# ML estimates for known or invented materials

[ML-DD-r²SCANH with spin-orbit coupling] CaZn4O5 (Cc, No. 9): excess of the least direct gap over the band gap by DD-r2SCANH = 0.002 eV
[ML-DD-r²SCANH] Ga2Se2S (Pbam, No. 55): excess of the least direct gap over the band gap by DD-r2SCANH = 0.009 eV
[ML-DD-r²SCANH with spin-orbit coupling] CaZn2SbI3 (Pmm2): excess of the least direct gap over the band gap by DD-r2SCANH = 0.000 eV
[ML-DD-r²SCANH with spin-orbit coupling] GaSbO4 (I4_1md, No. 109): excess of the least direct gap over the band gap by DD-r2SCANH = 0.000 eV
[ML-DD-r²SCANH with spin-orbit coupling] Ag2MoO4 (Fddd, No. 70): excess of the least direct gap over the band gap by DD-r2SCANH = 0.057 eV
[ML-DD-r²SCANH with spin-orbit coupling] Ba2InF7 (Pnma, No. 62): excess of the least direct gap over the band gap by DD-r2SCANH = 0.009 eV
[ML-DD-r²SCANH] CaGaF5 (P21/c): excess of the least direct gap over the band gap by DD-r2SCANH = 0.003 eV
[ML-DD-r²SCANH with spin-orbit coupling] Cs3AlSe3 (Pccn, No. 56): excess of the least direct gap over the band gap by DD-r2SCANH = 0.014 eV
[ML-DD-r²SCANH with spin-orbit coupling] BaCa3Zr2Ti2O12 (R3m, No. 160): excess of the least direct gap over the band gap by DD-r2SCANH = 0.005 eV
[ML-DD-r²SCANH with spin-orbit coupling] CuMnGaSe3 (Cc, No. 9): excess of the least direct gap over the band gap by DD-r2SCANH = 0.009 eV
[ML-DD-r²SCANH with spin-orbit coupling] AlHgTe2 (R3m): excess of the least direct gap over the band gap by DD-r2SCANH = 0.046 eV
[ML-DD-r²SCANH with spin-orbit coupling] K3Na2H5 (Fddd, No. 70): excess of the least direct gap over the band gap by DD-r2SCANH = 0.029 eV
[ML-DD-r²SCANH with spin-orbit coupling] HgMg2SbI3 (Pmm2, No. 25): excess of the least direct gap over the band gap by DD-r2SCANH = 0.006 eV
[ML-DD-r²SCANH with spin-orbit coupling] SmHo3Al4O12 (Pm, No. 6) (remark: 4f levels left out): excess of the least direct gap over the band gap by DD-r2SCANH = 0.035 eV
[ML-DD-r²SCANH with spin-orbit coupling] NaIn(SeO3)2 (R3, No. 146): excess of the least direct gap over the band gap by DD-r2SCANH = 0.176 eV
[ML-DD-r²SCANH with spin-orbit coupling] PbFeIn9Th(BO3)12 (P3): excess of the least direct gap over the band gap by DD-r2SCANH = 0.135 eV
[ML-DD-r²SCANH with spin-orbit coupling] Al2Te2S (Imm2, No. 44): excess of the least direct gap over the band gap by DD-r2SCANH = 0.100 eV
[ML-DD-r²SCANH with spin-orbit coupling] GaAlI4 (Pna2_1, No. 33): excess of the least direct gap over the band gap by DD-r2SCANH = 0.060 eV
[ML-DD-r²SCANH with spin-orbit coupling] Mg3HgSe4 (P-43m): excess of the least direct gap over the band gap by DD-r2SCANH = 0.000 eV
[ML-DD-r²SCANH with spin-orbit coupling] Pb2BeTi2O7 (P42/mnm): excess of the least direct gap over the band gap by DD-r2SCANH = 0.070 eV
[ML-DD-r²SCANH with spin-orbit coupling] MgSr4O5 (C2/c, No. 15): excess of the least direct gap over the band gap by DD-r2SCANH = 0.019 eV
[ML-DD-r²SCANH] Na3MgO4 (P6_3mc, No. 186): excess of the least direct gap over the band gap by DD-r2SCANH = 0.031 eV
[ML-DD-r²SCANH with spin-orbit coupling] RbCuSeS3 (P213): excess of the least direct gap over the band gap by DD-r2SCANH = 0.030 eV
[ML-DD-r²SCANH with spin-orbit coupling] Cd2Te2Se6 (R-3, No. 148): excess of the least direct gap over the band gap by DD-r2SCANH = 0.189 eV
[ML-DD-r²SCANH with spin-orbit coupling] TlF3 (Pnma, No. 62): excess of the least direct gap over the band gap by DD-r2SCANH = 0.003 eV
[ML-DD-r²SCANH with spin-orbit coupling] BeCd2In2As2Se2S (Imm2, No. 44): excess of the least direct gap over the band gap by DD-r2SCANH = 0.002 eV
[ML-DD-r²SCANH with spin-orbit coupling] Be4ZnS5 (P6_3mc, No. 186): excess of the least direct gap over the band gap by DD-r2SCANH = 0.461 eV
[ML-DD-r²SCANH with spin-orbit coupling] Nb2AsPS10 (P1, No. 1): excess of the least direct gap over the band gap by DD-r2SCANH = 0.058 eV
[ML-DD-r²SCANH with spin-orbit coupling] Er2LuP3Se12 (P-1, No. 2) (remark: 4f levels left out): excess of the least direct gap over the band gap by DD-r2SCANH = 0.054 eV
[ML-DD-r²SCANH with spin-orbit coupling] B7Ta3O18 (C2/m, No. 12): excess of the least direct gap over the band gap by DD-r2SCANH = 0.093 eV
[ML-DD-r²SCANH] Na3PO4 (C2/c, No. 15): excess of the least direct gap over the band gap by DD-r2SCANH = 0.020 eV
[ML-DD-r²SCANH with spin-orbit coupling] SrTa2CdO7 (Cm, No. 8): excess of the least direct gap over the band gap by DD-r2SCANH = 0.240 eV